- Fm-3m SrO(100) on R-3m RbLuO2(10-14): ML-r²SCAN+rVV10 with HSE06 band edges VBM of SrO relative to RbLuO2 0.1 eV
- glassy zirconium lead oxide (Pb/(Zr+Pb) = 0.29): ML-r²SCAN (remark: a learned potential made the glass) static dielectric constant ε0 24
- a-SiO2/a-HfO2 (oxide layer: 75% Ra + 25% Nb): ML-r²SCAN (remark: a learned potential made the glass; this method failed a lab check; the HfO2 is largely crystalline) Vt shift -0.99 V
- (010) Ra2CoSi2O7 surface (C2/c), from the bulk band edges: ML-r²SCAN+U ionization potential 3.1 eV